Estimates, from a fitted model

ML-estimated bulk modulus B [gigapascals]:
Al2BeS4 90
Ni2Mo3C0.74N0.26 330
Zn0.85Be0.15Te 53
MnSbO 48
CuBiS4 50
KOs2Se6 37
Hf3Al 110
KFe2P2 49
Ta3.66Si0.34 210
Ti3Ge 120
VFeCuSi 180
LuV4S5O4 79
Co3W3N 360
MnCr2C 200
PrSO4 90
Pd3Si 180
CsAlPb0.6Si0.4O4 48
Cs8Pb5W3O17 27
Ca2MnNbO6 160
Ba2YCu1.8K1.2O7 90
Ca0.8La0.2FeO2.833 170
Ga2Ni3As3Se5 63
Zr0.94Al0.06O2 190
Bi2Br4O 25